Surrogate-model predictions (not simulated directly):

Cs2AuNbTe4 (P212121) by ML-HSE06 -> estimated band gap Eg 1.7 eV
RbTbS2 (P21212, No. 18) by ML-HSE06+D3 (remark: 4f levels left out) -> estimated band gap Eg 3.2 eV
C9H8F7PSn (P-1, No. 2) by ML-HSE06 -> estimated band gap Eg 4.5 eV
YAgMnAs2 (P3m1, No. 156) by ML-HSE06 -> estimated band gap Eg 1.0 eV
SrLaAlHfO6 (R3) by ML-HSE06 -> estimated band gap Eg 6.1 eV
B17H3C (P21/c) by ML-HSE06 -> estimated band gap Eg 3.4 eV
AgTi(SO4)2 (P-1) by ML-HSE06 -> estimated band gap Eg 3.1 eV
Sr3PN (Pm-3m, No. 221) by ML-HSE06 -> estimated band gap Eg 1.2 eV
La13Gd3Er6Mo3O41 (Pm, No. 6) by ML-HSE06 (remark: 4f levels left out) -> estimated band gap Eg 1.8 eV
PoOF2 (Pca21, No. 29) by ML-HSE06+D3 -> estimated band gap Eg 4.8 eV
Sr2PdSb2 (P63mc, No. 186) by ML-HSE06 -> estimated band gap Eg 0.0 eV
Na2CdS2 (P3m1, No. 156) by ML-HSE06 -> estimated band gap Eg 2.3 eV
Mg2FeNbN4 (Pmn21, No. 31) by ML-HSE06 -> estimated band gap Eg 3.1 eV
ZrAl2GeO7 (P1, No. 1) by ML-HSE06 -> estimated band gap Eg 5.7 eV
Ra2V3(NF6)F18 (P1, No. 1) by ML-HSE06 -> estimated band gap Eg 4.6 eV
Ca2ScY2GaO8 (C2/m, No. 12) by ML-HSE06 -> estimated band gap Eg 5.0 eV
La2MgSnO6 (P21/c, No. 14) by ML-DD-r2SCANH with spin-orbit coupling -> estimated band gap Eg 7.0 eV
CsNiW4O12 (P4/mmm) by ML-HSE06 -> estimated band gap Eg 0.0 eV
Mg7Cd8TcSe8S8 (R3m, No. 160) by ML-HSE06 -> estimated band gap Eg 1.7 eV
Al2BiO3F3 (P-1) by ML-HSE06 -> estimated band gap Eg 5.4 eV
Sc2SnO (Pnma, No. 62) by ML-HSE06 -> estimated band gap Eg 0.0 eV
Rb2TaF7 (Fmm2, No. 42) by ML-GW (G₀W₀@r2SCAN) -> estimated band gap Eg 10.4 eV
Cs6KIn5S10 (P21) by ML-HSE06 -> estimated band gap Eg 3.0 eV
EuYAl6(BO3)8 (C2, No. 5) by ML-G0W0 with spin-orbit coupling -> estimated band gap Eg 3.9 eV
Co(H2SeO3)2Cl2·2H2O (P21/c, No. 14) by ML-HSE06 -> estimated band gap Eg 4.8 eV
C12H32Br2CuO10 (P-1, No. 2) by ML-HSE06 -> estimated band gap Eg 3.5 eV
Ba10Sc6As4Se25 (P-1, No. 2) by an ML model of an optimally tuned hybrid with spin-orbit coupling -> estimated band gap Eg 2.1 eV
CsNdAuPo3 (P-1) by ML-HSE06 (remark: 4f levels left out) -> estimated band gap Eg 0.7 eV
Sc2Ti4Be2NiO14 (P-1, No. 2) by ML-HSE06 -> estimated band gap Eg 4.0 eV
NbVO5 (Cc, No. 9) by ML-DD-r2SCANH with spin-orbit coupling -> estimated band gap Eg 4.1 eV
MgThBr6 (Pmma, No. 51) by ML-HSE06 -> estimated band gap Eg 3.8 eV
KGaSnS4 (Imm2, No. 44) by ML-HSE06 -> estimated band gap Eg 3.2 eV